README: all listed values are machine-learned estimates of what the stated method would give and should not be cited as calculations or measurements. Some random noise has been added.

[ML-predicted r2SCAN] The interfacial work of separation (both surfaces relaxed, impurity retained by the one that binds it more strongly) for the Pt(001)/baddeleyite-type HfO2(-111) stack with 13.0 atoms/nm² of S between the layers (remark: not checked against measurements) is 0.1 J/m².
In ML-predicted HSE06, the binding energy (energy released when two neutral defects form a neutral pair) associated with Co at an interstitial site and Ag on a host lattice site side by side in Ge is 0.97 eV.
The neutral-pair binding energy (positive when the pair is more stable than its separate neutral parts) obtained with ML-predicted HSE06 for the Nb_Zn substitutional defect next to the C_Zn substitutional defect in zinc-blende ZnSe is about 1.26 eV.
ML-predicted r2SCAN puts the bulk-to-interface transfer energy (dopant energy at the best interface site minus that in the semiconductor) for the N-on-Ge substitution at the buried interface of C49-TiSi2-covered Ge(111) (remark: an idealized interface) at -3.4 eV.
Within ML-predicted HSE06, the binding energy (neutral pair relative to its separate neutral parts, positive if bound) for the 1NN complex of one H atom in place of a host N atom with a single Ti atom replacing B in BN (P63/mmc) comes to 5.7 eV.
